ScGe–6H-SiC(0001) interface | ML-r²SCAN | interface energy E_int: 1.74 J/m²
hexagonal AuInMg in P6_3/mmc | ML-r²SCAN | estimated band gap: 0.00 eV
amorphous As oxynitride with 37% N | ML-r²SCAN (remark: a learned potential made the glass) | formation energy per atom: -1.17 eV per atom
tetragonal BN2Na3 in P4_2/mnm | ML-HSE | high-frequency dielectric constant: 3.00
hexagonal EuPd5 in P6/mmm | ML-r²SCAN | bulk modulus K: 131 GPa
BaAg2(011) (Imma) contact on Li2Te(111) (Fm-3m) | ML-r²SCAN+rVV10 with HSE06 band edges (remark: this method failed a lab check) | n-type Schottky barrier height: 0.68 eV
BaLu6Mn4O16 in P213 | ML-r²SCAN+U | average electron effective mass: 14.1 m₀
Ca3WO6(001) (P2_1/c) on top of Cu2O(110) (Pn-3m) | ML-r²SCAN+rVV10 with HSE06 band edges | ΔEv (Ca3WO6 relative to Cu2O): -2.47 eV